Estimated by a model fitted to DFT

{"compound": "4H-SiC", "space_group": "P63mc", "system": "niobium substituting for carbon beside carbon on the silicon site", "method": "estimated HSE06", "binding energy with pair and constituents neutral [eV]": 2.25}
{"compound": "wurtzite AlN", "system": "Te_N-Zr_Al pair", "method": "estimated HSE06", "binding energy with pair and constituents neutral [eV]": 1.63}